Surrogate-model predictions

monoclinic HfO2, B on Hf's site next to N on O's site by estimated HSE06 (remark: shallow levels aren't counted) => +5/+4 level, VBM-referenced 0.49 eV
4H-SiC, nearest-neighbour configuration of the Pd_C substitutional defect and an interstitial O atom by ML-predicted HSE06 => binding energy for Pd_C(0) + O_i(0) → Pd_C–O_i(0) 1.36 eV
monoclinic ZrO2, B_Zr substitution paired with a C atom occupying a Zr site by ML-predicted HSE06 (remark: shallow levels aren't counted) => energy of the +4/+3 transition above the valence band top 0.21 eV
alpha-Al2O3 (R-3c), N_O substitution beside a Fe_Al substitution by ML-HSE06 (remark: shallow levels aren't counted) => energy of the +2/+1 transition above the valence band top 1.15 eV